Learned estimates of DFT results for materials that may not exist (not first-principles results):

When As2O3 [P-1] is calculated with ML-r2SCAN, of the electrons alone, at long wavelengths, the refraction index is 1.9.
We ran ML-r2SCAN on Ag3O4Ru [P-43n] and found that its small-sphere absorption in water over the 400–700 nm range is 17 μm²/μm³.
We ran ML-r2SCAN on AuBaFe7O14 [P4/mbm] and found that its DOS at the Fermi level is 0.17 per eV per atom.
We ran ML-r2SCAN on Ca2Mn4GaGe2C2 [Amm2] and found that its mean-field estimate of the ordering temperature is 1092 K.
We ran ML-r2SCAN on Al12BeMg3 [P4/mmm] and found that its Re(ε) at 633 nm is -41.
When S2SiTi5 [I4/mmm] is calculated with ML-r2SCAN+rVV10, the imaginary dielectric function ε2 (interband only) at 2 eV is 20.
We ran ML-r2SCAN on AlCsF6Rb2 [Fm-3m] and found that its r2SCAN gap without SOC is 7.5 eV.
When KLiPuS3 [Cmcm] is calculated with ML-r2SCAN+rVV10, the spacing between the uppermost valence band and the next one of like spin is 0.04 eV.